Rough figures, taken from calculations and perturbed at random

approximate r2SCAN gives Br(i) in charge state +1 in SiGe (ordered zinc-blende) (remark: At the highest saddle the closed shell isn't the lowest electronic state) a migration barrier (in all three dimensions) of 1.23 eV.
approximate HSE06 gives F on O's site next to interstitial H in litharge-type SnO a charge-conserving binding energy for F_O(+1) + H_i(+1) + 2 e⁻ → F_O–H_i(0) of 0.89 eV.
approximate HSE06 gives a nearest-neighbor pair of Y in place of one Hf atom and substitutional C on the O sublattice in HfZrO4 [Pc] (an ordered alloy) a binding energy (positive if they attract) (C_O(-2) + Y_Hf(-1) → C_O–Y_Hf(-3)) of -0.76 eV.
approximate HSE06 gives the Na_Zn-V_O pair in wurtzite ZnO (remark: a level of Na_Zn may be missing) a charge-conserving binding energy for Na_Zn(-1) + v_O(0) → Na_Zn–v_O(-1) of 0.32 eV.